Estimated by a model fitted to DFT

cubic AcH2(111) on top of cubic PbSe(111) | surrogate r²SCAN+rVV10 (remark: this method failed a lab check: work of separation) | ideal work of separation 0.8 J/m^2
P4/mmm NbIr(100) on P4/mbm Mo3B2(110) | surrogate r²SCAN+rVV10 | ideal work of separation 5.58 J/m^2
Sc(0001) on IrSi(011) (MnP structure) | surrogate r²SCAN+rVV10 (remark: this method has passed no lab check, and failed one on pairs that react) | ideal work of separation 4.59 J/m^2
rutile IrO2(100) on top of CdSb-type ZnAs(010) | surrogate r²SCAN+rVV10 (remark: this method failed a lab check: work of separation) | ideal work of separation 2.27 J/m^2
Co(0001) on LiTaO3(11−20) (lithium niobate structure) | surrogate r²SCAN+rVV10 (remark: this method failed a lab check: a work of adhesion's change between two substrates) | ideal work of separation 1.55 J/m^2
NiAl(110) on SiO2(110) (rutile structure) | surrogate r²SCAN+rVV10 (remark: this method failed a lab check: a work of adhesion's change between two substrates) | ideal work of separation 0.78 J/m^2
tetragonal NbP(103) on top of cubic RbF(100) | surrogate r²SCAN+rVV10 (remark: this method failed a lab check: work of separation) | ideal work of separation 0.4 J/m^2
F-43m GaAs(100) on I41/a BaMoO4(001) | surrogate r²SCAN+rVV10 | ideal work of separation 0.76 J/m^2
anti-ThCr2Si2-type Gd2BiO2(103) on top of cubic Yb(110) | surrogate r²SCAN+rVV10 | ideal work of separation 1.26 J/m^2
trigonal Pd3P2S8(0001) on top of xenotime TbPO4(100) | surrogate r²SCAN+rVV10 | ideal work of separation 0.21 J/m^2
Cmcm ZrSi2(021) on P4/mbm V3B2(100) | surrogate r²SCAN+rVV10 | ideal work of separation 4.1 J/m^2
orthorhombic SrRuO3(100) on top of tetragonal MgF2(101) | surrogate r²SCAN+rVV10 (remark: this method failed a lab check: work of separation) | ideal work of separation 0.73 J/m^2
orthorhombic PtGe(011) on top of tetragonal AgAuF4(100) | surrogate r²SCAN+rVV10 (remark: this method failed a lab check: work of separation) | ideal work of separation 1.72 J/m^2
Pm-3m BaMoO3(111) on P4/mmm TiAl(101) | surrogate r²SCAN+rVV10 | ideal work of separation 3.33 J/m^2
P63/mmc Ta2AlC(0001) on P6/mmm SrPd5(10-10) | surrogate r²SCAN+rVV10 | ideal work of separation 5.01 J/m^2
cubic HfRu(110) on top of C49 ZrSi2(010) | surrogate r²SCAN+rVV10 | ideal work of separation 4.45 J/m^2